Estimates only: a machine-learned model predicted what each named method would give, and no value below is a calculation or measurement. Some random noise has been added.

Checked the ML-predicted r2SCAN+rVV10 separation energy per unit area (after relaxation, impurity kept on the side that minimizes the energy) for the Au(111)-on-AlF3(11-20) (rhombohedral trifluoride structure) interface carrying 0.80 ML of Cl (remark: this method failed a lab check: a work of adhesion's change between two substrates) and got 0.16 J/m2.
The table lists the ML-predicted r2SCAN+rVV10 work of separation for Ir(111) bonded to wurtzite-type ZnO(10-10) with an amount of B equivalent to 0.25 ML in between (remark: this method failed a lab check: a work of adhesion's change between two substrates) as 3.0 J/m2.
ML-predicted r2SCAN puts the relaxed adhesion energy (work per area to split the interface, minimized over which surface keeps the impurity) for Ag(111) deposited over Cl at 3.1 atoms per nm² on RuO2(101) (rutile structure) (remark: not checked against measurements) at 0.4 J/m².
Applied to a film of Bi(0001) on ZrO2(001) (baddeleyite structure) with F at a dose of 7.5e14 cm^-2 at the interface (remark: not checked against measurements), ML-predicted r2SCAN gives the film-substrate work of separation (including relaxation, with the impurity remaining on the surface where it is more stable) as 1.0 J/m2.
Our ML-predicted r2SCAN estimate of the film-substrate work of separation (including relaxation, with the impurity remaining on the surface where it is more stable) for Pd(111) on α-cristobalite-type SiO2(101) with an amount of F equivalent to 0.67 ML where the two meet (remark: not checked against measurements) is 0.9 J/m2.
The ML-predicted r2SCAN+rVV10 prediction for the work of adhesion (energy per area to part the interface into relaxed surfaces, leaving the impurity where the energy is lower) of Bi(0001)/BaO-ended cubic perovskite-type BaTiO3(001) with 1.4e15 B atoms per square centimetre between film and substrate (remark: this method failed a lab check: a work of adhesion's change between two substrates) is 0.4 J/m2.
Q: What is the ML-predicted r2SCAN relaxed interfacial work of separation for the Co(0001)-on-CaF2(111) (fluorite structure) interface carrying C at an areal density of 5.2 nm^-2 (remark: not checked against measurements)? A: about 0.6 J/m².
Our ML-predicted r2SCAN+rVV10 estimate of the work of adhesion (energy per area to part the interface into relaxed surfaces, leaving the impurity where the energy is lower) for the Cu(001)/ScB2(10-11) (aluminium diboride structure) boundary decorated with 7.2e14 N atoms per square centimetre (remark: this method has passed no lab check, and failed one on pairs that react) is about 1.8 J/m².
We report the ML-predicted r2SCAN+rVV10 relaxed separation work (lower of the values for leaving the impurity on the film or on the substrate) for the Mg(0001)/TiN(001) (rock salt structure) interface after the addition of O at an areal density of 4.1 nm^-2 (remark: this method has passed no lab check, and failed one on pairs that react) as about 1.4 J/m².
The value we adopt for the ML-predicted r2SCAN+rVV10 relaxed interfacial work of separation of a layer of Ag(111) on a substrate of orthorhombic perovskite-type LaGaO3(010) with N at 9.9 atoms per nm² sandwiched between them (remark: this method failed a lab check: a work of adhesion's change between two substrates) is 0.47 J/m².
ML-predicted r2SCAN puts the work of adhesion (energy per area to part the interface into relaxed surfaces, leaving the impurity where the energy is lower) for the Cd(0001)/FeSi-type CoSi(110) boundary decorated with 3.7 atoms/nm² of Zr (remark: not checked against measurements) at about 1.5 J/m².
Evaluating the relaxed separation energy per unit area for the Au(001)-on-CuAl2-type Ta2B(101) interface carrying N at an areal density of 7.7 nm^-2 (remark: not checked against measurements) with ML-predicted r2SCAN gives 1.42 J/m2.
Estimated relaxed separation work (lower of the values for leaving the impurity on the film or on the substrate) for Tl(0001) in contact with B-ended TaB2(0001) (aluminium diboride structure) across an interface containing 0.57 ML of O (remark: this method has passed no lab check, and failed one on pairs that react) (ML-predicted r2SCAN+rVV10): 1.3 J/m².
This section concerns Hf-ended SrHfO3(101) (orthorhombic perovskite structure) covered first with a sheet density of 4.5e14 F atoms per cm² and then with In(101) (remark: not checked against measurements), whose interfacial work of separation in ML-predicted r2SCAN is 1.01 J/m2.
This section concerns Fe(110) bonded to MnP-type NiGe(011) with Cl at 0.42 monolayer coverage in between (remark: this method has passed no lab check, and failed one on pairs that react), whose interfacial work of separation in ML-predicted r2SCAN+rVV10 is 0.5 J/m².
Turning to the interface between Cr(110) and matlockite-type LaOBr(001) containing F at 13.6 atoms per nm² (remark: this method failed a lab check: a work of adhesion's change between two substrates), the ML-predicted r2SCAN+rVV10 relaxed adhesion energy (work per area to split the interface, minimized over which surface keeps the impurity) amounts to 0.4 J/m².
